Q: What does ML-r²SCAN give for the scandium nickel germanide Sc2Ni2Ge (space group C2/c, #15)?
A: The C66 is 47.0 GPa.

Task: estimate the ML-r²SCAN result for Y2MnPtGa4 intermetallic (space group Amm2, #38).
Answer: C66 82.2 GPa

Q: What does ML-r²SCAN give for the gallium silver tin arsenide Ga12Ag15Sn18As5 (space group Pm, #6)?
A: The C66 is 25.6 GPa.

Task: estimate the ML-r²SCAN result for Sc2Ta2Rh intermetallic (space group I4/mmm, #139).
Answer: C66 57.0 GPa

Q: What does ML-r²SCAN give for Ag3Te25Pd20Au2 (space group P4/mmm, #123)?
A: The C66 is 21.9 GPa.

Q: What does ML-r²SCAN give for Ho2MgCu (space group P4/mmm)?
A: The C66 is 31.3 GPa.

Task: estimate the ML-r²SCAN result for the titanium molybdenum silicide Ti2MoSi6 (space group C222, #21).
Answer: C66 153.0 GPa

Q: What does ML-r²SCAN give for BeGeN2 (space group Pna21)?
A: The C66 is 159.5 GPa.